Formula & Symmetry & Method & Ionization potential (IP) [eV] \\
\hline
LiInAlSi2P5(10-1) surface & P2_1 & ML-r2SCAN meta-GGA & 5.4 \\
SrCr2(SeO3)4(102) surface & P2/m & ML-r2SCAN meta-GGA & 5.6 \\